Surrogate-model predictions

| Compound | Case | Method | Remark | Thermodynamic +2/+1 level above the valence band [eV] |
|---|---|---|---|---|
| monoclinic Ga2O3 | one P atom in place of a host Ga atom next to one Li atom in place of a host Ga atom | ML-predicted HSE06 | shallow levels aren't counted | 0.8 |